README: all listed values are machine-learned estimates of what the stated method would give and should not be cited as calculations or measurements. Some random noise has been added.

When Rh(111) in contact with LiTaO3(10-10) (lithium niobate structure) across an interface containing P at 0.58 monolayer coverage (remark: this method failed a lab check: a work of adhesion's change between two substrates) is treated with estimated r2SCAN+rVV10, the work of separation (relaxed, with the impurity staying on whichever surface gives the lower energy) is 0.4 J/m2.
The binding energy (separated minus paired, all defects neutral) for one Sr atom in place of a host Ge atom and Pd at a site normally held by Ge in adjacent positions in the SiGe, ordered as zinc blende (the real alloy is random) lattice, according to estimated HSE06, is 1.43 eV.
In the case of an interface holding O at an areal density of 4.5 nm^-2 between Pt(001) and Sr-ended SrHfO3(101) (orthorhombic perovskite structure) (remark: this method failed a lab check: a work of adhesion's change between two substrates), the work of separation (relaxed separated slabs minus the joined interface, per unit area, with the impurity on its preferred side) from estimated r2SCAN+rVV10 is about 1.53 J/m2.
If estimated HSE06 is used for the 1NN complex of Sr occupying one Sn site with the Si_O substitutional defect in litharge-type SnO, the resulting neutral complex binding energy is -0.3 eV.
At the estimated r2SCAN level, the relaxed film-substrate work of separation for the Ir(111)/monazite-type LaPO4(001) interface with 3.3 H atoms per square nanometre (remark: not checked against measurements) is about 0.3 J/m2.
The estimated HSE06 prediction for the binding energy (neutral pair relative to its separate neutral parts, positive if bound) of one Ba atom in place of a host Ti atom and one Mo atom in an interstitial position in adjacent positions in the anatase TiO2 lattice is 4.52 eV.
Going by estimated r2SCAN+rVV10, the relaxed separation work (lower of the values for leaving the impurity on the film or on the substrate) for the Pd(111)/orthorhombic perovskite-type SrSnO3(001) stack with 1.4e15 atoms/cm² of C between the layers (remark: this method failed a lab check: a work of adhesion's change between two substrates) should be 1.7 J/m².
Property: relaxed interfacial work of separation; system: rock salt-type TiC(110) coated with Co(0001), with 3.8 atoms of Zr per square nanometre at the boundary (remark: this method has passed no lab check, and failed one on pairs that react); estimated r2SCAN+rVV10 value: 3.8 J/m².
Turning to interstitial Co in the first coordination shell of a single P atom replacing Al in zinc-blende AlAs, the estimated HSE06 pair binding energy (energy of the isolated neutral defects minus that of the neutral pair) amounts to 1.5 eV.
We consider substitutional B placed at the CaAl2 (relaxed from COD 1010450)-on-Si(111) interface (remark: an idealized interface), for which the estimated r2SCAN interface segregation energy (lowest-energy interface site minus semiconductor bulk site) is about -0.78 eV.
We consider the O_Sb substitutional defect immediately neighbouring the Ti_i defect in GaSb, for which the estimated HSE06 neutral complex binding energy is about 2.6 eV.
For the Lu3Si5 (AlB2 type with ordered vacancies)/Si(111) interface with interstitial Nb (remark: an idealized interface), the bulk-to-interface segregation energy expected from estimated r2SCAN is -0.6 eV.
The predicted association energy (energy released on pairing, with all species neutral) for an extra Zr atom between lattice sites next to the P_Ge substitutional defect in SiGe, ordered as zinc blende (the real alloy is random), using estimated HSE06, is 0.9 eV.
System: Bi on the O sublattice in the first coordination shell of interstitial Hf in cuprite Cu2O; functional: estimated HSE06; complex binding energy (sum of the two neutral formation energies minus that of the neutral pair): 0.95 eV.
Method: estimated HSE06; property: association energy (energy released on pairing, with all species neutral); structure: the nearest-neighbour pair of Mo occupying one Y site and an extra Ag atom between lattice sites in bixbyite Y2O3; value: 0.76 eV.
For the relaxed interfacial work of separation for the Mg(0001)/W-ended tungsten carbide-type WC(0001) boundary decorated with 0.57 ML of F (remark: this method has passed no lab check, and failed one on pairs that react), the estimated r2SCAN+rVV10 value is 2.1 J/m².
The estimated r2SCAN data give the segregation energy (final minus initial energy as the dopant leaves the semiconductor interior for the best interface site) for an interstitial Fe atom at the interface of amorphous Sc0.8Y0.2O1.5 on Si(001) (remark: an idealized interface; a learned potential made the glass) as -0.18 eV.
